Neural-network predictions (not calculations)

| compound | space group | case | functional | remark | result |
|---|---|---|---|---|---|
| Ca5CuP | Fmm2 | - | ML-DFT (r2SCAN) | - | incompressibility 28 GPa |
| rhombohedral TiSbSe₂ | R3̄m | - | ML-DFT (r2SCAN) | - | incompressibility 59 GPa |
| hexagonal Na₂ZnCd₂Ga₄O₁₀ | P6₃ | temperature: 300 | ML-DFT (r2SCAN) | - | direction-averaged phonon thermal conductivity of the isotopically pure crystal at room temperature from the Boltzmann transport equation with r2SCAN 2.7 W m-1 K-1 |
| amorphous Hf88Y6Sr6 oxynitride with 6% N | - | - | ML-r2SCAN+rVV10 | a learned potential made the glass | energy of formation -3.6 eV/atom |
| AlGaAs₂(001)–Nb₃Te interface | - | - | ML-DFT (r2SCAN) | - | specific interfacial energy 0.5 J m-2 |
| cubic In₄GeSe₄ | Pa3̄ | paired Ge-on-In and In-on-Ge antisites, charge: 0 | ML-DFT (r2SCAN) | - | site-exchange energy for two neighboring atoms 1.0 eV |
| orthorhombic CdV₄O₁₁ | Cmcm | - | ML-hybrid DFT (HSE06) | - | optical dielectric constant 4.0 |
| orthorhombic IrAlB | Cmcm | neutral vacancy on the aluminum sublattice, Al-rich | ML-DFT (r2SCAN) | - | formation energy E_f 0.8 eV |
| La3SmAu2Zn4 | R-3m | (11-23) surface | ML-DFT (r2SCAN) | - | WF 3.2 eV |
| orthorhombic Ni₂Si(001)/ErZn(111) [Pm3̄m] interface | - | - | ML-r2SCAN+rVV10 | this method failed a lab check | work of separation 3.8 J m-2 |
| cubic CaNi₂ | Fd3̄m | - | ML-DFT (r2SCAN) | - | room-temperature resistivity 19 μΩ·cm |
| Cd₂SeTe(001)–PtSn interface | - | - | ML-DFT (r2SCAN) | - | specific interfacial energy 0.8 J m-2 |